Learned estimates of DFT results for known or invented materials (not simulated directly):

When Au5RhGa5Sr5 (P1, #1) is calculated with ML-DFT-r2SCAN, the ε2^inter(0.5 eV) is 74.